A fitted model's guesses for possibly hypothetical materials (not first-principles results).

At the ML-r²SCAN+rVV10 level, CaCo (P63/mmc) shows a mean sound speed of 2.68 km/s.